amorphous 25.8B2O3-44GeO2-30.2ZrO2 (mol%) by ML-r2SCAN+rVV10 (remark: a learned potential made the glass) → Young's modulus 60 GPa
amorphous 43Ga2O3·51.9SnO2·5.2In2O3 by ML-r2SCAN+rVV10 (remark: a learned potential made the glass) → Young's modulus 127 GPa
amorphous As90Ba10 oxynitride with 20% N by ML-r2SCAN+rVV10 (remark: a learned potential made the glass) → Young's modulus 49.5 GPa
amorphous Ni67Mg33 by ML-r²SCAN (remark: a learned potential made the glass; the modulus is about 15% above a fully relaxed glass's) → Young's modulus 92 GPa
amorphous In53Ga36Co11 oxide by ML-r2SCAN+rVV10 (remark: a learned potential made the glass) → Young's modulus 110 GPa
amorphous 76Y2O3-24Nb2O5 (mol%) by ML-r2SCAN+rVV10 (remark: a learned potential made the glass) → Young's modulus 110 GPa
amorphous Nb21Te57S22 by ML-r2SCAN+rVV10 (remark: a learned potential made the glass) → Young's modulus 25.1 GPa
amorphous Al57Si43 oxynitride with 47% N by ML-r2SCAN+rVV10 (remark: a learned potential made the glass) → Young's modulus 183 GPa
amorphous 73.2SiO2-22La2O3-4.9TiO2 (mol%) by ML-r2SCAN+rVV10 (remark: a learned potential made the glass) → Young's modulus 72 GPa
amorphous Mo48La31Pd21 by ML-r²SCAN (remark: a learned potential made the glass; the modulus is about 15% above a fully relaxed glass's) → Young's modulus 57 GPa
amorphous As23Te44Se33 by ML-r2SCAN+rVV10 (remark: a learned potential made the glass) → Young's modulus 16.9 GPa
amorphous 70.1HfO2-14.9Ta2O5-14.9ZrO2 (mol%) by ML-r2SCAN+rVV10 (remark: a learned potential made the glass) → Young's modulus 135 GPa
amorphous Sn8Te92 by ML-r2SCAN+rVV10 (remark: a learned potential made the glass) → Young's modulus 20.7 GPa
amorphous Ti0.76Ta0.24O1.817N0.202 by ML-r2SCAN+rVV10 (remark: a learned potential made the glass) → Young's modulus 126 GPa
amorphous 72P2O5·28Ta2O5 by ML-r2SCAN+rVV10 (remark: a learned potential made the glass) → Young's modulus 65 GPa
amorphous 47.7HfO2-13.6Al2O3-25ZrO2-13.6SiO2 (mol%) by ML-r2SCAN+rVV10 (remark: a learned potential made the glass) → Young's modulus 136 GPa
amorphous 82SrO-18ZrO2 (mol%) by ML-r2SCAN+rVV10 (remark: a learned potential made the glass) → Young's modulus 60 GPa
amorphous Ge45In13Se42 by ML-r2SCAN+rVV10 (remark: a learned potential made the glass) → Young's modulus 40.9 GPa
amorphous Si37B17C36N10 (ρ = 2.866 g/cm³) by ML-r2SCAN+rVV10 (remark: a learned potential made the glass) → Young's modulus 304 GPa
amorphous Fe60C23Si17 by ML-r²SCAN (remark: a learned potential made the glass; the modulus is about 15% above a fully relaxed glass's) → Young's modulus 181 GPa
amorphous W40Zr52Ni8 by ML-r²SCAN (remark: a learned potential made the glass; the modulus is about 15% above a fully relaxed glass's) → Young's modulus 98 GPa
amorphous Ta87Ge13 oxide by ML-r2SCAN+rVV10 (remark: a learned potential made the glass) → Young's modulus 89 GPa
amorphous 88.3SiO2-11.7Ta2O5 (mol%) by ML-r2SCAN+rVV10 (remark: a learned potential made the glass) → Young's modulus 67 GPa
amorphous Si50Y24Mg15Al11 oxynitride with 45% N by ML-r2SCAN+rVV10 (remark: a learned potential made the glass) → Young's modulus 139 GPa